Properties predicted by machine learning (not first-principles results):

ML-r²SCAN predicts that GaTiW3Tl8N16 in P-6m2, no. 187 has a predicted VBM–CBM gap of 0.00 eV.